Properties predicted by machine learning

Calculations on a Sn substitutional on In in monoclinic Ni2In2O5 (space group C2/m) with ML-HSE06 hybrid DFT (remark: further charges may be stable) yield a transition level below conduction band (+1/0) of 0.00 eV.